Estimated by a model fitted to DFT

estimated DFT-HSE06 gives the Y_Si-Hf_Si complex in beta-silicon nitride in P63/m (remark: shallow levels aren't counted) an ε(+1/0) − E_v of 0.31 eV.

estimated DFT-HSE06 predicts that interstitial Co next to interstitial Li in monoclinic HfO2 in P21/c (remark: shallow levels aren't counted) has an ε(0/-2) − E_v of 5.57 eV.